Machine-learning estimates, not calculations

formula	symmetry	system	method	result
o-HfO2	Pca21	interstitial Be beside an extra, interstitial Be atom	ML-HSE06	binding energy for Be_i(0) + Be_i(0) → Be_i–Be_i(0) 0.49 eV
alpha-Al₂O₃	-	vanadium in an interstitial position adjacent to a magnesium-on-aluminum substitution	ML-estimated DFT-HSE06	binding energy Eb for Mg_Al⁻ + vanadiumᵢ³⁺ → (Mg_Al-vanadiumᵢ)²⁺ (positive if bound) 1.68 eV
alpha-quartz SiO2	P3221	As-on-O substitution immediately neighbouring N on the O sublattice	ML-HSE06	binding energy evaluated at mid-gap 1.96 eV
zinc-blende InP	F-43m	single Nb atom replacing In and O substituting for P side by side	ML-predicted HSE06	stabilization energy of the pair in Nb_In(0) + O_P(+1) → Nb_In–O_P(+1) 0.68 eV
2H-S$_2$W	P6$_3$/mmc	interstitial vanadium atom next to an O substitutional on S	ML-estimated DFT-HSE06	binding energy (positive if they attract) (Fermi level at the conduction band's bottom) 0.18 eV
wurtzite AlN	P63mc	nearest-neighbour pair of the O_N substitutional defect and an interstitial Ni atom	surrogate HSE06	equilibrium binding energy at the valence band's top -1.62 eV
sphalerite-type CdTe	-	F replacing a Te atom paired with a Sr_Cd substitution	ML-predicted HSE06	binding energy (positive if they attract) (F_Te(-1) + Sr_Cd(0) → F_Te–Sr_Cd(-1)) 0.77 eV
monoclinic Ga2O3	-	La_Ga-Li_Ga complex	ML-predicted HSE06	binding energy (Fermi level at the conduction band's bottom) 0.31 eV
B1 MgO	-	Te occupying one O site next to the Mn_i defect	surrogate HSE06	association energy for Te_O(0) + Mn_i(+2) → Te_O–Mn_i(+2) 0.51 eV
hexagonal La2O3	-	nearest-neighbor pair of an Y_La substitution and carbon replacing a lanthanum atom	ML-estimated HSE06	neutral complex dissociation energy 0.36 eV
rutile TiO2	P42/mnm	F substituting for O next to an extra, interstitial C atom	estimated HSE06	binding energy (positive if they attract) (between neutral defects) 0.4 eV
InGaZnO4	P2/m	Al_In-Li_Ga complex, an ordered alloy	estimated HSE06	complex binding energy for total charge 0 0.24 eV